Output of a DFT surrogate for possibly hypothetical materials (not calculations)

compound & space group & functional & electronic permittivity by r2SCAN \\
\hline
rhombohedral Mg₂Al₂C₂S & R3̄m, rhombohedral & ML-r2SCAN & 6.6 \\